Source of all values: a machine-learned model estimating the named method's output, not calculations or measurements. Some random noise has been added.

When Au on Al's site next to C on O's site in rhombohedral LaAlO3 (R-3c) is treated with ML-HSE06, the binding energy of the complex (neutral pair from neutral constituents, positive means attraction) is 1.7 eV.
We consider a vacancy–sodium defect pair (Va_Ti–Na_i) in rutile titanium dioxide (P42/mnm, #136), for which the ML-HSE06 Eb (neutral defects, isolated defects minus complex) is 5.26 eV.
Based on ML-HSE06, the binding energy (positive if they attract) (between neutral defects) for interstitial Cu next to interstitial vanadium in zinc-blende GaAs (F-43m) is estimated at 0.8 eV.
In this work, the binding energy (positive if they attract) (between neutral defects) for Pt on Ce's site next to interstitial Ta in ceria (CeO2) (Fm-3m) at the ML-HSE06 level is 4.2 eV.
If ML-HSE06 is used for a Nb–Bi defect pair (Nb_i–Bi_N) in AlN (aluminium nitride), the resulting binding energy (positive if they attract) (between neutral defects) is 1.6 eV.
What does ML-HSE06 give for the binding energy of the complex (neutral pair from neutral constituents, energy released on pairing) of the complex formed by a boron vacancy defect and aluminum substituting for boron in c-BN? 1.0 eV.
Q: What is the ML-HSE06 binding energy (positive if they attract) (between neutral defects) for a Sb atom occupying an Al lattice site complexed with a Ti interstitial in alpha-alumina? A: about 1.28 eV.
For the complex formed by a nitrogen interstitial and sulfur on the phosphorus site (Nᵢ–S_P) in GaP, we find the ML-HSE06 binding energy Eb for neutral defects (> 0 is attractive) to be 1.3 eV.
Our ML-HSE06 estimate of the neutral-pair binding energy (positive when the pair is more stable than its separate neutral parts) for a single Mo adatom in the first coordination shell of an extra Ni atom on the monolayer in 1L MoS2 is about 2.0 eV.
ML-HSE06 | F on Se's site next to Ge on Zn's site in zinc-blende ZnSe (F-43m) | E$_{bind}$ (positive if bound) for neutral defects | 2.2 eV
Modelling a Na–Br defect pair (NaHf–BrO) in ferroelectric orthorhombic HfO₂ with ML-HSE06, one finds that the E_bind (> 0 is attractive) for neutral defects is 6.60 eV.
We report the ML-HSE06 defect-pair binding energy for 1L WS2 containing Si substituting for W and a single S vacancy as nearest neighbours (remark: all defects neutral) as about 1.87 eV.
